Note: every value here is a machine-learned estimate of the named method's result; none was calculated or measured. Some random noise has been added.

Estimated relaxed work of separation for the Rh(111)/CaCO₃(10-14) interface after the addition of chlorine at 0.15 monolayer coverage (remark: this method failed a lab check: a work of adhesion's change between two substrates) (ML-predicted r²SCAN+rVV10): 0.5 J/m^2.
Estimated work of adhesion (energy per area to part the interface into relaxed surfaces, leaving the impurity where the energy is lower) for CuZn(110) on Mg-ended KMgF₃(001) with 4.2e14 fluorine atoms per square centimetre between them (remark: this method failed a lab check: a work of adhesion's change between two substrates) (ML-predicted r²SCAN+rVV10): 0.6 J/m^2.
The work of separation (relaxed, with the impurity staying on whichever surface gives the lower energy) that ML-predicted r²SCAN+rVV10 assigns to La(111) deposited over boron impurities at 3.2e14 cm⁻² on CaF₂(110) (remark: this method failed a lab check: a work of adhesion's change between two substrates) is 0.8 J/m^2.
With exchange and correlation described by ML-predicted DFT (r2SCAN), the relaxed interfacial work of separation for the Ni(001)/bixbyite-type In₂O₃(110) interface after the addition of fluorine at 0.17 monolayer coverage (remark: not checked against measurements) is about 1.5 J/m^2.
